* amorphous 78.4HfO2–11.4Ta2O5–8ZrO2–2.3Al2O3 (mol%): ML-DFT-r2SCAN (remark: a learned potential made the glass) zero-frequency dielectric constant 19
* amorphous 42.2Ta2O5–41.3Nb2O5–16.5ZrO2 (mol%): ML-DFT-r2SCAN (remark: a learned potential made the glass) zero-frequency dielectric constant 21